Machine-learning estimates, not calculations

## rhombohedral Ni3S2(21-31) on a hexagonal Ti5Si3(10-10) substrate
surrogate r2SCAN+rVV10 results
interfacial work of separation: 3.47 J/m^2

## cubic PaN(111) on a monoclinic NbSb2(20-1) substrate
surrogate r2SCAN+rVV10 results
interfacial work of separation: 2.8 J/m^2

## TaN(11-20) [P-6m2] on a cubic Pt(110) substrate
surrogate r2SCAN+rVV10 results
interfacial work of separation: 4.78 J/m^2

## cubic CsCl(100) on a tetragonal SrHBr(001) substrate
surrogate r2SCAN+rVV10 results
interfacial work of separation: 0.39 J/m^2

## Pm-3m ThRh3(110) on R-3m CuAlO2(01-12)
surrogate r2SCAN+rVV10 results
remark: this method failed a lab check: work of separation
interfacial work of separation: 1.83 J/m^2

## rhombohedral LaCuO3(11-20) on a cubic HfW2(100) substrate
surrogate r2SCAN+rVV10 results
interfacial work of separation: 5.13 J/m^2

## orthorhombic Sr2Sn(100) on a rhombohedral Ga2O3(01-12) substrate
surrogate r2SCAN+rVV10 results
interfacial work of separation: 1.31 J/m^2

## rhombohedral RbLuO2(10-14) on a trigonal HfSe2(0001) substrate
surrogate r2SCAN+rVV10 results
interfacial work of separation: 0.48 J/m^2

## P6/mmm TiB2(10-12) on P42/mnm TiO2(100)
surrogate r2SCAN+rVV10 results
remark: this method failed a lab check: work of separation
interfacial work of separation: 2.21 J/m^2

## hexagonal Pt2Ge(10-10) on a cubic Nb(110) substrate
surrogate r2SCAN+rVV10 results
interfacial work of separation: 4.58 J/m^2

## I4/mmm ZrAl3(001) on I4/mmm TaNi2(001)
surrogate r2SCAN+rVV10 results
interfacial work of separation: 4.37 J/m^2

## cubic TiW(111) [bcc (111)] on a hexagonal Co(10-10) substrate
surrogate r2SCAN+rVV10 results
interfacial work of separation: 4.81 J/m^2

## cubic Nb3Pt(100) on an orthorhombic GeAsSe(001) substrate
surrogate r2SCAN+rVV10 results
remark: this method failed a lab check: work of separation
interfacial work of separation: 2.77 J/m^2

## I4/mmm NbPd3(001) on P42/n Zr3Ge(100)
surrogate r2SCAN+rVV10 results
interfacial work of separation: 3.93 J/m^2

## orthorhombic Ti3B4(001) on a TiSi2(010) [Cmcm] substrate
surrogate r2SCAN+rVV10 results
interfacial work of separation: 3.43 J/m^2

## cubic NaCl(100) on an orthorhombic SiSe2(110) substrate
surrogate r2SCAN+rVV10 results
interfacial work of separation: 0.16 J/m^2

## Al(111)/LiGaO2(010) (β-NaFeO2 structure)
surrogate r2SCAN+rVV10 results
remark: this method failed a lab check: a work of adhesion's change between two substrates
interfacial work of separation: 1.53 J/m^2

## cubic LaRu2(110) on a cubic ZrRu(110) substrate
surrogate r2SCAN+rVV10 results
interfacial work of separation: 3.66 J/m^2

## tetragonal In(110) on an orthorhombic NbB(111) substrate
surrogate r2SCAN+rVV10 results
interfacial work of separation: 2.45 J/m^2

## P-4m2 Si3Ge(210) [diamond structure (310)] on I-42m Cu2CdGeSe4(001)
surrogate r2SCAN+rVV10 results
interfacial work of separation: 0.9 J/m^2

## cubic Fe3Si(110) on an orthorhombic PtF4(100) substrate
surrogate r2SCAN+rVV10 results
remark: this method failed a lab check: work of separation
interfacial work of separation: 3.34 J/m^2

## tetragonal TiAl(001) on a TiSi2(001) [Cmcm] substrate
surrogate r2SCAN+rVV10 results
interfacial work of separation: 4.54 J/m^2

## cubic K2Pt(111) on a cubic BP(111)B substrate
surrogate r2SCAN+rVV10 results
interfacial work of separation: 1.45 J/m^2

## orthorhombic InBr(010) on an orthorhombic BeSiN2(100) substrate
surrogate r2SCAN+rVV10 results
interfacial work of separation: 1.11 J/m^2

## tetragonal TiSb2(110) on a monoclinic TaAs2(20-1) substrate
surrogate r2SCAN+rVV10 results
interfacial work of separation: 1.81 J/m^2

## W(111) [Im-3m] on a cubic FeCo(110) substrate
surrogate r2SCAN+rVV10 results
interfacial work of separation: 4.64 J/m^2

## cubic PdSb2(100) on a monoclinic CuAl(001) substrate
surrogate r2SCAN+rVV10 results
interfacial work of separation: 1.74 J/m^2

## Cu(111)/LaInO3(100) (orthorhombic perovskite structure)
surrogate r2SCAN+rVV10 results
remark: this method failed a lab check: a work of adhesion's change between two substrates
interfacial work of separation: 1.27 J/m^2

## P-3m1 PtSe2(0001) on Pm-3m LaZn(100)
surrogate r2SCAN+rVV10 results
interfacial work of separation: 1.97 J/m^2

## hexagonal Cd(10-10) on a cubic Pb(100) substrate
surrogate r2SCAN+rVV10 results
interfacial work of separation: 0.87 J/m^2

## CuPd(110)/IrO2(101) (rutile structure)
surrogate r2SCAN+rVV10 results
remark: this method has passed no lab check, and failed one on pairs that react
interfacial work of separation: 2.21 J/m^2

## Fm-3m Ac(100) on Fd-3m LaRu2(111)
surrogate r2SCAN+rVV10 results
interfacial work of separation: 2.23 J/m^2